Values estimated by a neural network for possibly hypothetical materials (not simulated directly):

When Sr₄Pu₄O₁₁ in P1, #1 is calculated with ML-r2SCAN, the mean electron effective mass is 12.0 electron masses.
When Ag₃BiTe₃ in R3̄, #148 is calculated with ML-r²SCAN+rVV10, the mean electron effective mass is 0.235 electron masses.
We ran ML-r²SCAN+rVV10 on C₂₀H₁₇NO₂ in P1, #1 and found that its mean electron effective mass is 7.1 electron masses.
When Bi₂InO₂S₂Cl in C2/c, #15 is calculated with ML-r²SCAN+rVV10, the mean electron effective mass is 0.35 electron masses.
When InPtBr2Cl in I4/mmm is calculated with ML-r²SCAN+rVV10, the mean electron effective mass is 0.47 electron masses.
We ran ML-r2SCAN on ZrP₂O₇ in Pa3̄, #205 and found that its mean electron effective mass is 1.28 electron masses.
When CaFeScO₄ in P3̄, #147 is calculated with ML-r²SCAN+U, the mean electron effective mass is 22.6 electron masses.
When H27C20N11O11 in Imm2 is calculated with ML-r2SCAN, the mean electron effective mass is 10.5 electron masses.